Surrogate-model predictions

[surrogate HSE06 hybrid DFT] β-silicon nitride, complex formed by a Sb-on-Si substitution and the vanadium interstitial: binding energy of the complex for (Sb_Si–vanadiumᵢ)[+] formed from Sb_Si[+] + vanadiumᵢ[0] (energy released on pairing) = 1.35 eV
[surrogate HSE06] Hf0.5Zr0.5O2 in hafnia's polar orthorhombic form, with Hf and Zr in alternate (001) planes, Ga_Zr-Cr_i pair: binding energy with pair and constituents neutral = 3.72 eV
[ML-predicted HSE06] 2H-AlN, complex of a B_Al substitution and Fe in place of one Al atom: binding energy when E_F lies at mid-gap = 0.15 eV
[estimated HSE06] c-Si, Al substituting for Si as a nearest neighbour of one Be atom in place of a host Si atom: charge-neutral pair binding energy = 0.32 eV